Machine-learning estimates, not calculations

Q: What does surrogate r2SCAN+rVV10 give for K3Sb(0001) deposited on MgTe2(100)?
A: The work of separation W_sep is 0.66 J/m^2.

Task: estimate the surrogate r2SCAN+rVV10 result for Pnma Ir3Si4(100) on Cmcm CaAg(111).
Answer: work of separation W_sep 2.38 J/m^2

Task: estimate the surrogate r2SCAN+rVV10 result for ThTe(110) deposited on CoAl(110).
Answer: work of separation W_sep 2.48 J/m^2

Q: What does surrogate r2SCAN+rVV10 give for Im-3m Mo(110) on I4/mmm Ca4P2O(001) (remark: this method failed a lab check: work of separation)?
A: The work of separation W_sep is 1.6 J/m^2.

Task: estimate the surrogate r2SCAN+rVV10 result for NiSi(111) deposited on Hf3Al3C5(0001).
Answer: work of separation W_sep 3.63 J/m^2

Task: estimate the surrogate r2SCAN+rVV10 result for HfIr3(111) deposited on FeSn(0001).
Answer: work of separation W_sep 4.92 J/m^2

Q: What does surrogate r2SCAN+rVV10 give for P63/mmc Ti(0001) on Pnma SrNbO3(101)?
A: The work of separation W_sep is 3.35 J/m^2.

Q: What does surrogate r2SCAN+rVV10 give for I4/mmm NbPd3(112) on R-3c RhF3(0001) (remark: this method failed a lab check: work of separation)?
A: The work of separation W_sep is 2.75 J/m^2.

Q: What does surrogate r2SCAN+rVV10 give for Li3N(10-10) deposited on SrMoO4(112)?
A: The work of separation W_sep is 0.72 J/m^2.

Q: What does surrogate r2SCAN+rVV10 give for Ti2AlN(0001) deposited on PaIr3(110)?
A: The work of separation W_sep is 5.75 J/m^2.

Q: What does surrogate r2SCAN+rVV10 give for Lu(10-11) deposited on CaAgP(10-10) (remark: this method failed a lab check: work of separation)?
A: The work of separation W_sep is 2.74 J/m^2.

Task: estimate the surrogate r2SCAN+rVV10 result for Pm-3m Cu3Au(100) on P4/nmm NdOBr(001) (remark: this method failed a lab check: work of separation).
Answer: work of separation W_sep 0.44 J/m^2

Task: estimate the surrogate r2SCAN+rVV10 result for LaNbO4(010) deposited on TiO2(100) (P42/mnm).
Answer: work of separation W_sep 0.58 J/m^2

Task: estimate the surrogate r2SCAN+rVV10 result for ErMg(111) deposited on TiH2(101).
Answer: work of separation W_sep 2.09 J/m^2

Q: What does surrogate r2SCAN+rVV10 give for a Ca(111) coating on Ta-terminated Ta2AlC(0001) (remark: this method has passed no lab check, and failed one on pairs that react)?
A: The work of separation W_sep is 2.3 J/m^2.

Task: estimate the surrogate r2SCAN+rVV10 result for Ccce AuSn4(001) on I41/amd Sn(101).
Answer: work of separation W_sep 0.99 J/m^2